# Values estimated by a neural network for possibly hypothetical materials

[ML-HSE06] FeGa2O4 (space group I41/amd): high-frequency dielectric constant = 3.84
[ML-r2SCAN, quasi-harmonic to first order] Sm3Th2Co10B10 (space group C2/c): α_V/3 at 300 K (r2SCAN) = 7.9 ×10⁻⁶ K⁻¹
[ML-r2SCAN+rVV10] amorphous Ti15.6Nb13.3W3.6O52.7N14.9 (remark: a learned potential made the glass): energy of formation ΔE_f = -2.60 eV per atom
[an ML model of the study of a defect (r2SCAN, against HSE06's band edges)] AlN (space group P6_3mc), Te-for-N substitution (remark: further charges may be stable): defect formation energy (DFE) with E_F at the center of the band gap, under defect-favoring growth conditions = 4.96 eV